Surrogate-model predictions

## Ta2B (101)/ScAuSn (110) junction
surrogate r2SCAN+rVV10 results
remark: this method failed a lab check: work of separation
interface separation energy: 3.2 J m⁻²